ML estimates for materials that may not exist (not calculations):

Compound & Space group & Functional & Interband ε$_{2}$ at 2 eV \\
\hline
Sr$_{2}$ScPt$_{4}$Zn$_{3}$ & P-4m2 & ML-r2SCAN & 14.7 \\